Surrogate-model predictions

ML-predicted r²SCAN+rVV10 predicts that Ru(0001) on WSi-ended W5Si3(110) (W5Si3 structure) (remark: this method has passed no lab check, and failed one on pairs that react) has a work of separation of 5.2 J/m2.
ML-predicted r²SCAN+rVV10 gives a Ti₆Ge₅(010)/ZrSi(010) stack a work of separation of 2.6 J/m2.
ML-predicted r²SCAN+rVV10 predicts that a CoSi₂(110)/Mo(100) stack has a work of separation of 4.6 J/m2.
ML-predicted r²SCAN+rVV10 predicts that a SiC(110) (F4̄3m)/TiO₂(101) (I4₁/amd) stack has a work of separation of 1.7 J/m2.